Compound, Symmetry, Method, Direct absorption at 589 nm [per μm]
BaP₅, P2₁, ML-r2SCAN shifted to the HSE06 gap, 10.7